According to ML-r2SCAN, V12Ga3P (Pmmm) has an E_form of -0.3 eV atom⁻¹. According to ML-r2SCAN, TaIr2Sr(0001) surface (#194) has a workfunction of 2.2 eV. According to an ML model of a dielectric-dependent hybrid with spin–orbit coupling, Ba0.5Ca0.5Hf0.25Ti0.75O3/CaHf0.25Sn0.75O3 on KTaO3(001) (remark: this method failed a lab check) has a valence band offset of Ba0.5Ca0.5Hf0.25Ti0.75O3 with respect to CaHf0.25Sn0.75O3 of 0.7 eV. According to ML-RPBE, rock-salt zirconium monophosphide(2 2 1) surface has an E_ads(H) from RPBE of -0.1 eV. According to ML-r2SCAN, Zr3YbGeAlGa (#216) has an estimated band-gap energy of 0.0 eV. At the ML-r2SCAN+rVV10 with HSE06 band edges level, Mg_Cu in InCuAgSiTe4 (#82) (remark: further charges may be stable) shows a (+/0) donor level above the valence band of 0.8 eV. At the ML-r2SCAN level, Pd2Ni5Fe2(3 1 -2) surface (#12) shows a H adsorption energy (r2SCAN) of -0.6 eV. At the ML-r2SCAN level, nickel containing dissolved carbon at 750 kelvin shows a grain boundary segregation free energy of -0.8 eV. According to ML-r2SCAN, Sn2Au2Ag (#71) has a shear modulus G of 17 GPa. At the ML-r2SCAN with HSE06 band edges level, a Sc3CoC4/InAlAs2 (001) Schottky junction (remark: this method failed a lab check) shows an electron Schottky barrier of 0.3 eV. At the ML-r2SCAN level, amorphous S49Al31La20 oxynitride with 19% N (remark: a learned potential made the glass) shows an estimated bandgap energy with band tails included of 3.3 eV. At the ML-r2SCAN+rVV10 level, amorphous Mg52Al21Co20Si7 oxynitride with 17% N (remark: a learned potential made the glass) shows a ρ of 3.4 g cm⁻³. According to ML-r2SCAN, Cu2GeOS2 (Cmc21) (remark: without LO-TO splitting) has a highest optical phonon frequency at Γ of 617 cm-1. At the ML-r2SCAN+rVV10 with HSE06 band edges level, the Fm-3m SrCl2 (111)/F-43m LiZnP (110) heterointerface shows a valence band offset of SrCl2 with respect to LiZnP of -3.8 eV. At the ML-r2SCAN with HSE06 band edges level, a VIr/ZnO (000-1) Schottky junction (remark: this method failed a lab check) shows an electron Schottky barrier of 0.0 eV. According to ML-r2SCAN+rVV10 with HSE06 band edges, the Fm-3m Rb2S (111)/P42/mnm SnO2 (101) heterointerface has a valence band offset of Rb2S with respect to SnO2 of 2.7 eV. At the ML-HSE06 level, Re2Ta14Zr3Sm3 (#20) (remark: 4f levels left out) shows an estimated band-gap energy of 0.0 eV. At the ML-r2SCAN+rVV10 level, Al5SbTe2(1 1 0) surface (#121) (from the bulk band edges) shows an ionization potential (IP) of 4.9 eV. At the ML model of a dielectric-dependent hybrid with spin–orbit coupling level, β-Al1.5In0.5O3/β-Ga2O3 on β-Al0.5Ga1.5O3(001) (remark: this method failed a lab check) shows a valence band offset of β-Al1.5In0.5O3 with respect to β-Ga2O3 of -0.2 eV. According to ML-r2SCAN, Be2BPN4 (#14) has a me* of 0.7 m₀. At the ML-r2SCAN level, In4PdSr (#63) shows an ωp of 5.0 eV. At the ML-r2SCAN+rVV10 level, CdLi4Sb2 (#59) shows an estimated band-gap energy of 0.7 eV. According to ML-r2SCAN, Sr2Cl3F13(1 0 0) surface (#2) has an ionization potential (IP) of 8.2 eV. According to ML-r2SCAN, BiTh6C4 (#63) has an electron-phonon resistivity at 300 K of 114 uOhm cm.